* Mg₄Ni₃Sn₂Bi₂ (P6₃mc): ML-r2SCAN Re(ε) at 633 nm 6
* BaScCuSn2Pd (P-62m): ML-r2SCAN smallest eigenvalue of the unscreened plasma frequency tensor 2.1 eV